Estimates, from a fitted model

# ML-estimated Debye temperature [K]; ML-estimated bulk modulus K [GPa]; ML-estimated average atomic volume [Å^3]
Ba<sub>3</sub>Bi<sub>2</sub>Te<sub>2</sub>Se<sub>4</sub>: 180, 38, 34
Ti<sub>0.97</sub>Zr<sub>0.03</sub>: 390, 100, 17.8
Sc<sub>3</sub>Re<sub>7</sub>: 280, 240, 16.9
CrNiSn: 310, 110, 16.3
NdPdSb: 240, 90, 24
Ge2La: 240, 71, 23
Nb<sub>0.6</sub>Ti<sub>0.4</sub>B<sub>2</sub>: 960, 270, 8.8
Tb(InSe<sub>2</sub>)<sub>3</sub>: 200, 49, 26
Ca<sub>3</sub>Zn<sub>5</sub>Cr<sub>2</sub>Fe<sub>4</sub>O<sub>20</sub>: 430, 120, 12.3
In<sub>1.1</sub>Cu<sub>0.87</sub>Se<sub>2.13</sub>: 220, 52, 25
BaNi<sub>5</sub>: 320, 110, 15.1
EuHf<sub>2</sub>P<sub>2</sub>: 270, 90, 21
DyGe2Rh2: 320, 140, 17.2
In<sub>2</sub>CuS<sub>4</sub>: 250, 69, 21
ScNbZr: 260, 90, 22
YCo<sub>10</sub>P<sub>2</sub>: 420, 180, 12.2